ML-r2SCAN+rVV10 with HSE06 band edges gives the TiN(001)/SrO-terminated SrTiO3(001) interface a φ_Bn of 0.1 eV.

ML-r2SCAN+rVV10 gives TiNbONSe2 (R3m) a shear modulus of elasticity of 34 GPa.

ML-r2SCAN+rVV10 gives amorphous TeO2-SiO2 (molar ratio 50:50) (remark: a learned potential made the glass) a ΔE_form of -2.0 eV per atom.

ML-r2SCAN predicts that Rb2WO2F4 (P21/m) has an isotropic average of the lattice thermal conductivity tensor at 300 K without isotopic disorder (phonon Boltzmann equation, r2SCAN meta-GGA) of 0.7 W m-1 K-1.